ML estimates for materials that may not exist (not simulated directly)

beta-Ca, isolated Cu impurity; ML-r2SCAN meta-GGA; heat of solution ΔH_sol from the pure element: 0.7 eV
AlRh gate on a-HfSiO4; ML-r2SCAN meta-GGA (remark: a learned potential made the glass); unrelaxed work of adhesion: 1.1 J m⁻²
Ge2O7Sc2 (space group P21/m, no. 11), O self-interstitial, at the chemical potential limit most favorable to the defect; ML-r2SCAN with HSE06 band edges (remark: further charges may be stable); ΔHf (EF = E_VBM + Eg/2): 2.0 eV
CaZnSnO4 (space group Imma), (011) surface; ML-r2SCAN meta-GGA; specific surface energy: 0.9 J m⁻²